Estimates, from a fitted model

Table. ML-estimated direct gap [eV].
SbIO = 2.48
Ba2ScMoO6 = 1.51
Li2MnMo2H8O12 (space group No. 14) = 3.26
AgIn0.98Sn0.02O2 = 2.97
Al0.57Ga0.43As = 2.17
Eu3Ag1.94Li0.06Si2Se8 = 2.14
FeSiSe3 = 1.06
La0.75Eu0.25AsO3 = 2.17
C0.06Ge0.94 = 0.90
Sn3As4 = 0.67
Hf2Sc2O7 = 4.88
Ge0.57Sn0.43Se = 1.01
Na0.02Li0.98F = 12.55
Cs2Sn0.9Te0.1Cl6 (space group Fm-3m) = 3.91
Cs2LiBiBr0.5I5.5 (space group No. 225) = 2.50
C3H9AsAuCl3 = 3.35
Be3Eu2Ge6O18 = 3.39
K9Cu2O7 = 1.99
Al4C4Ge = 2.87
BiGa3I12 = 2.29
TlInO2 = 2.45
Ga2SbN3 = 2.88
HfNF = 3.85
Sr2AgB3 = 1.38
Ba2PdO4 = 1.77
Ba2ErTaO6 = 4.76
Bi0.17As1.83S3 = 2.15
BaTmCuS3 = 2.53
Al0.6Ir1.4O3 (space group R-3c) = 2.14
Er4Si2C5 = 1.53
RbTaGeO5 (space group No. 19) = 5.00
Si0.068Ge0.916Sn0.008Ga0.008 = 0.85